Surrogate-model predictions

Formula & Method & Remark & Interfacial work of separation [J m-2] \\
\hline
B$_{13}$C$_{2}$(0001)/SmRh(111) interface & estimated r2SCAN+rVV10 & - & 3.7 \\
Ti$_{2}$AlC(0001)/cesium(111) interface & estimated r2SCAN+rVV10 & - & 0.75 \\
yttrium phosphide (100)/lead tetrafluoride (001) interface & estimated r2SCAN+rVV10 & this method failed a lab check: work of separation & 3.03 \\
aluminum nitride (11$\bar{2}$0)/gadolinium niobate (010) interface & estimated r2SCAN+rVV10 & - & 2.57 \\
P21/c Pd7Se2(001) on P21/m HfSe3(10-1) & estimated r2SCAN+rVV10 & this method failed a lab check: work of separation & 1.12 \\
yttrium iodide (0001)/Y$_{3}$TaO$_{7}$(110) interface & estimated r2SCAN+rVV10 & - & 0.33 \\
vanadium aluminum carbide (0001)/samarium(0001) interface & estimated r2SCAN+rVV10 & - & 3.54 \\
lanthanum(001) on a BaO-terminated barium titanate (001) substrate & estimated r2SCAN+rVV10 & this method failed a lab check: a work of adhesion's change between two substrates & 1.04 \\